Please note that all values here are machine-learned estimates of the indicated method's results, not actual calculations or measurements. Some random noise has been added.

Property: E_bind (> 0 is attractive) for neutral pair from neutral constituents; system: Cu on Si's site next to interstitial vanadium in zinc-blende SiGe (F-43m, an ordered alloy); estimated HSE06 hybrid DFT value: 2.0 eV.
The pairing energy for neutral defects (energy released on pairing) that estimated HSE06 hybrid DFT assigns to a N_As-Sr_Al pair in AlAs is 1.7 eV.
Estimated HSE06 hybrid DFT pairing energy (positive = bound) for neutral defects for a complex of Ta replacing Ge and Br replacing O in rutile GeO2: -0.2 eV.
The estimated r2SCAN meta-GGA solute segregation energy (energy with the dopant at its preferred interface site less that with it in the semiconductor) for an interstitial S atom located at the SiGe(100)/Ca₅Ge₃ boundary (remark: an idealized interface) is about -4.5 eV.
At the estimated r2SCAN meta-GGA level, the relaxed separation work (lower of the values for leaving the impurity on the film or on the substrate) for the Sn(100)/TaSi₂(10-11) (C40 type) interface after the addition of an amount of B equivalent to 1.25 ML (remark: not checked against measurements) is 0.5 J/m2.
System: a film of Sn(100) on ZrN(110) (rock salt type) with 6.2e14 B atoms per square centimetre at the interface (remark: not checked against measurements); functional: estimated r2SCAN meta-GGA; work of separation: 1.38 J/m2.
The estimated HSE06 hybrid DFT data give the binding energy (positive if they attract) (between neutral defects) for an indium vacancy adjacent to a ruthenium-for-indium substitution in CuAu-I ordered GaInAs₂ (atomically ordered alloy) as 0.1 eV.
In this work, the relaxed work of separation (impurity left on the energetically preferred surface) for TiN(001) on CaF₂(110) (fluorite type) with 0.44 ML of S where the two meet (remark: this method failed a lab check: a work of adhesion's change between two substrates) at the estimated r²SCAN+rVV10 level is 0.5 J/m2.
What does estimated r²SCAN+rVV10 give for the work of adhesion (energy per area to part the interface into relaxed surfaces, leaving the impurity where the energy is lower) of Pt(001) in contact with IrO₂(100) (rutile type) across an interface containing a sheet density of 4.7e14 C atoms per cm² (remark: this method has passed no lab check, and failed one on pairs that react)? 2.6 J/m2.
